Within ML-r²SCAN+rVV10, a-GeSbTeSe (atomic ratio Ge:Sb:Te:Se = 10:4:29:57) (remark: a learned potential made the glass) is found to have a formation energy of 0.0 eV/atom. Within ML-r²SCAN+rVV10, amorphous Fe50Ba35Au15 oxide (remark: a learned potential made the glass) is found to have a density of 5.9 g/cm³.